These calculated values have been blurred a little, so none is exact

- beta-gallia [C2/m], Ge_Ga–H_i pair: approximate DFT-HSE06 binding energy for EF at the CBM (positive = bound) 0.48 eV
- quartz (silicon(IV) oxide) [P3221], Hf_Si–O_i pair: approximate DFT-HSE06 binding energy for (Hf_Si–O_i)^{×} formed from Hf_Si^{×} + O_i^{×} (positive = bound) 0 eV
- wurtzite zinc monoxide, N_O–Si_Zn pair: approximate DFT-HSE06 binding energy for (N_O–Si_Zn)^{•} formed from N_O′ + Si_Zn^{••} (positive = bound) 1.77 eV
- alpha-aluminium oxide, C_O–La_Al pair: approximate DFT-HSE06 (remark: the host may rearrange around C_O–La_Al(+2)) binding energy for (C_O–La_Al)^{••} formed from C_O^{••} + La_Al^{×} (positive = bound) 2.19 eV
- tetragonal rutile tin(IV) oxide, N_O–N_O pair: approximate DFT-HSE06 binding energy for (N_O–N_O)^{×} formed from N_O^{×} + N_O^{×} (positive = bound) -0.01 eV
- monoclinic hafnium dioxide [P21/c], C_O–W_Hf pair: approximate DFT-HSE06 (remark: C_O–W_Hf can rearrange into a lower defect) binding energy for (C_O–W_Hf)′′′ formed from C_O′′ + W_Hf′ (positive = bound) -0.7 eV
- c-elemental silicon, B_Si–V_Si pair: approximate DFT-HSE06 binding energy for EF at the VBM (positive = bound) 0.31 eV
- rhombohedral perovskite lanthanum aluminum oxide, Hf_Al–Mg_Al pair: approximate DFT-HSE06 binding energy for EF at midgap (positive = bound) 0.48 eV